Estimates for ideal, clean interfaces

{"formula": "ScAl3N4(010) [wurtzite (11-20)]/NiWO4(120) interface", "xc": "ML-estimated r²SCAN+rVV10", "ideal work of separation [J/m^2]": 2.21}
{"formula": "TaGe2(10-10)/FePd(001) interface", "xc": "ML-estimated r²SCAN+rVV10", "ideal work of separation [J/m^2]": 4.07}